Learned estimates of DFT results

ML-r2SCAN+rVV10 run on glassy Sc2O3-MgO-GeO2 (molar ratio 65.3:24.8:9.9) (remark: a learned potential made the glass) finished: E_form = -3.53 eV per atom
ML-DFT-r2SCAN run on Zr5Se4 in I4/m, No. 87 finished: bulk modulus = 83 GPa
ML-r2SCAN+rVV10 run on amorphous Sb46Te27In12Se15 (remark: a learned potential made the glass) finished: modulus of elasticity in tension = 26.6 GPa
ML-DFT-r2SCAN run on Ba7In2S6Cl8 in C2/m, No. 12, neutral chlorine vacancy, under chlorine-rich conditions finished: defect formation enthalpy ΔH_f = 3.99 eV